{"formula": "RbCuPo", "sg": "Pmma", "xc": "ML-r²SCAN+rVV10", "electron effective mass [m_e]": 0.244}
{"formula": "Sn6PoO8", "sg": "F-43m", "xc": "ML-HSE06 with spin-orbit coupling where it matters, over all directions", "electron effective mass [m_e]": 0.48}
{"formula": "KLiSn2Te3", "sg": "P6_3/mmc", "xc": "ML-r²SCAN+rVV10", "electron effective mass [m_e]": 0.256}
{"formula": "ordered Zn0.5Cd0.5S", "sg": "P-4m2", "xc": "ML-r2SCAN meta-GGA", "electron effective mass [m_e]": 0.181}
{"formula": "CeTi7O16", "sg": "Cm", "xc": "ML-r2SCAN meta-GGA", "electron effective mass [m_e]": 31}
{"formula": "LiCuTe", "sg": "P4/nmm", "xc": "ML-r²SCAN+rVV10", "electron effective mass [m_e]": 0.268}
{"formula": "LiCa3CuO6", "sg": "R-3c", "xc": "ML-r2SCAN meta-GGA", "electron effective mass [m_e]": 4.7}
{"formula": "AcLuMo2W2O15", "sg": "P2_1/c", "xc": "ML-r²SCAN+U", "electron effective mass [m_e]": 5.3}
{"formula": "NaPt2S3", "sg": "Pmc2_1", "xc": "ML-r2SCAN meta-GGA", "electron effective mass [m_e]": 0.62}
{"formula": "C10H18O3", "sg": "P-1", "xc": "ML-r²SCAN+rVV10", "electron effective mass [m_e]": 5.7}
{"formula": "Ra2ScPuO6", "sg": "Fm-3m", "xc": "ML-r2SCAN meta-GGA", "electron effective mass [m_e]": 23.2}
{"formula": "Li6Cu8ZnMo12O48", "sg": "P1", "xc": "ML-r2SCAN meta-GGA", "electron effective mass [m_e]": 25.0}
{"formula": "TlAl3As4", "sg": "Pmn2_1", "xc": "ML-r2SCAN meta-GGA", "electron effective mass [m_e]": 0.211}
{"formula": "Nd2Cr2SeS3O2", "sg": "P6_3", "xc": "ML-r2SCAN meta-GGA", "electron effective mass [m_e]": 2.27}
{"formula": "calcium orthoarsenate (Ca3(AsO4)2)", "sg": "I-4", "xc": "ML-r2SCAN meta-GGA", "electron effective mass [m_e]": 0.49}
{"formula": "La2CoGeO6", "sg": "R-3", "xc": "ML-r²SCAN+U", "electron effective mass [m_e]": 6.9}